Approximate values from a learned model for real and hypothetical materials (not calculations)

We ran ML-r2SCAN on Ta3V2Al12 [P6/mmm] and found that its total DOS at the Fermi energy is 0.423 per eV per atom.